Learned estimates of DFT results for materials that may not exist

Ca3RaO4 [P-3, no. 147] by ML-DFT-HSE06 => predicted band gap 4.02 eV
NaGaSe2 [C2/c] by ML-DFT-HSE06 => predicted band gap 2.81 eV